Output of a DFT surrogate for real and hypothetical materials (not first-principles results)

ML-r2SCAN+U run on SrCoSiPdO6 [#36] finished: Debye temperature from the mean phonon frequency = 751 K